Formula & Space group & System & Theory & Remark & Result \\
\hline
KBa2BiI2 & P4/mmm & - & ML-r2SCAN+rVV10 & - & formation enthalpy -1.6 eV/atom \\
Y2ScPt2 & P4/mbm & - & ML-r2SCAN & - & intrinsic resistivity at 300 K 104 μΩ·cm \\
TbN & Pmma & - & ML-r2SCAN & - & static relative permittivity 51 \\
TeSe & No. 1 & As-for-Se substitution, at the defect's most favorable μ limit & ML-r2SCAN+rVV10 with HSE06 band edges & further charges may be stable & midgap formation energy 0.5 eV \\